Predictions of a model fitted to DFT for real and hypothetical materials (not calculations).

We ran ML-r²SCAN on the (023) surface of HoGd (space group Cmcm) and found that its electron work function is 3.3 eV.

When amorphous Si-Al-O (cation ratio Si:Al = 94:6) is calculated with ML-r²SCAN (remark: a learned potential made the glass), the estimated band gap (tail states included) is 5.2 eV.

When the (0001) surface of Ir3C2H (space group P-3m1) is calculated with ML-r²SCAN, the electron work function is 5.3 eV.

When the Ca$_{2}$N/BiOI monolayer contact is calculated with ML-r²SCAN+rVV10, the ideal work of separation (unrelaxed) is 1.4 J/m^2.

When NdHBr2 (space group P21) (at 300 K) is calculated with ML-r²SCAN+rVV10, the κ$_{L}$ (isotopically pure) is 3.1 W/m-K.

When a (01$\bar{1}$1)-oriented Al$_{2}$CaGe$_{2}$ surface (space group P$\bar{3}$m1) is calculated with ML-r²SCAN, the electron work function is 3.6 eV.

When the interface between Rh(111) and PbWO$_{4}$(001) (scheelite type) is calculated with ML-r²SCAN+rVV10 with HSE06 band edges, the barrier height Φ$_{Bn}$ is 1.8 eV.

We ran ML-r²SCAN+rVV10 on Pnma CoB(001) on Fm-3m MgO(100), fit 2 (remark: this method failed a lab check) and found that its work per unit area to separate the interface into two free surfaces is 1.2 J/m^2.

When the SiGe–a-Al$_{0.5}$Zn$_{0.5}$O$_{0.76}$N$_{0.33}$ interface is calculated with ML-r²SCAN with hybrid band edges (remark: a learned potential made the glass; this method failed a lab check), the electron tunneling barrier is 0.6 eV.

We ran ML-r²SCAN on a (10$\bar{1}$7)-oriented SnCdO$_{3}$ surface (space group R$\bar{3}$) and found that its surface energy per unit area is 1.1 J/m^2.

When AgTaWO6 (space group P1) is calculated with ML-HSE06 (remark: without LO-TO splitting), the highest phonon wavenumber at q = 0 (without LO–TO splitting) is 1001 1/cm.

When amorphous As-Te-Al (37 at.% Te and 26 at.% Al, balance As) is calculated with ML-r²SCAN+rVV10 (remark: a learned potential made the glass), the Young's modulus is 31 GPa.

When Sn$_{3}$Ru$_{2}$La$_{3}$ (space group Cmcm) is calculated with ML-PBEsol, the electrical resistivity at 300 K is 145 μΩ·cm.

When amorphous (Al$_{0.73}$Y$_{0.27}$)$_{2}$O$_{3}$ is calculated with an ML model of a learned potential, the mass density (ρ) is 3.6 g/cm^3.

We ran ML-r²SCAN+rVV10 on R-3m GeSb2Te4(0001) on P63mc BeO(11-20) (remark: this method failed a lab check) and found that its work per unit area to separate the interface into two free surfaces is 0.3 J/m^2.

When the Cu(111)/ZrSe$_{3}$ monolayer contact is calculated with ML-r²SCAN+rVV10, the ideal work of separation (unrelaxed) is 1.5 J/m^2.

We ran ML-r²SCAN on ZrVSi/ZnS(001) and found that its interface energy E$_{int}$ is -0.3 J/m^2.

When a C atom occupying a N lattice site (C$_{N}$) in ZrBaN$_{2}$ (space group P4/nmm) is calculated with ML-r²SCAN with HSE06 band edges (remark: further charges may be stable), the (1+/0) CTL above the VBM is 0.5 eV.

When In2Se5 (space group I4/m) (at 300 K) is calculated with ML-r²SCAN+rVV10, the κ$_{L}$ (isotopically pure) is 2.4 W/m-K.

We ran ML-r²SCAN+rVV10 on Pnma CoB(110) on Fm-3m Cu(111), fit 3 (remark: this method failed a lab check) and found that its work per unit area to separate the interface into two free surfaces is 3.6 J/m^2.

When In vacancy in InBi2N3 (space group Cmc21) is calculated with ML-HSE06 (remark: further charges may be stable), the (0/1-) CTL above the VBM is 0.9 eV.

When RbCaBiBr6 (space group P312) is calculated with ML-r²SCAN+rVV10, the E$_{form}$ is -1.6 eV/atom.

We ran ML-r²SCAN on an amorphous SiO$_{2}$–HfO$_{2}$ dielectric stack incorporating a layer of Sn–Sr–O with cation fractions of 50% Sn and 50% Sr (remark: a learned potential made the glass; this method failed a lab check; the HfO2 is largely crystalline) and found that its ΔVt is -0.63 V.

When Nb2Mo2O11 (space group P-1) is calculated with ML-r²SCAN+U, the E$_{form}$ is -2.4 eV/atom.

We ran ML-r²SCAN+rVV10 with HSE06 band edges on Pnma SnS(100) on P-4m2 InGaAs2(100) [zincblende (110)], fit 2 and found that its VBO (SnS relative to InGaAs$_{2}$) is -0.1 eV.

We ran ML-r²SCAN+rVV10 on amorphous Al$_{26.8}$Si$_{13.8}$O$_{42.1}$N$_{17.2}$ (remark: a learned potential made the glass) and found that its formation energy is -2.5 eV/atom.

When Al$_{6}$YLa$_{5}$ (space group Immm) is calculated with ML-r²SCAN, the plasma energy is 2.9 eV.

We ran ML-r²SCAN on CsRbGeW$_{3}$O$_{12}$ (space group P$\bar{4}$2$_{1}$c) and found that its ion-clamped dielectric constant is 3.8.

We ran ML-r²SCAN on NiCa$_{2}$P$_{2}$ (space group C2/m) and found that its shear modulus G is 47 GPa.

We ran ML-r²SCAN, quasi-harmonic to first order on Ni$_{3}$Pr$_{3}$Sb$_{4}$ (space group I$\bar{4}$3d) and found that its mean linear thermal expansion coefficient at 300 K from r2SCAN is 14 ppm/K.

We ran ML-r²SCAN+rVV10 with HSE06 band edges on the Ga vacancy (V$_{Ga}$) in SnGa$_{4}$S$_{7}$ (space group R$\bar{3}$m) (remark: further charges may be stable) and found that its (1+/0) CTL above the VBM is 0.4 eV.

When Ru hopping between interstitial positions in NbMoRu$_{2}$ (space group Fm$\bar{3}$m) (path: the easiest) is calculated with ML-r²SCAN on a learned potential's paths, the migration energy ΔE$_{m}$ is 0.4 eV.